Approximate values from a learned model for real and hypothetical materials (not simulated directly)

| Compound | Theory | Remark | Density [g/cm3] |
|---|---|---|---|
| amorphous Co36Cu44Al20 | ML-r²SCAN | a learned potential made the glass | 7.64 |
| a-Ga0.6Ge0.31Al0.09Ox | ML-r2SCAN+rVV10 | a learned potential made the glass | 4.76 |
| amorphous Si41Ta35Zr24 oxide | ML-r2SCAN+rVV10 | a learned potential made the glass | 4.89 |
| a-Al0.66Ti0.25La0.09Ox | ML-r2SCAN+rVV10 | a learned potential made the glass | 3.78 |
| Co–Al–Si amorphous alloy (77 at.% Co, 12 at.% Al and 11 at.% Si) | ML-r²SCAN | a learned potential made the glass | 7.62 |
| a-B0.55Al0.29Y0.09Hf0.07Ox | ML-r2SCAN+rVV10 | a learned potential made the glass | 3.31 |
| a-SiHfSnOx (Si:Hf:Sn = 39:38:23) | ML-r2SCAN+rVV10 | a learned potential made the glass | 5.76 |
| amorphous hafnium silicon oxynitride (Hf0.54Si0.46O0.724N0.85) | ML-r2SCAN+rVV10 | a learned potential made the glass | 6.98 |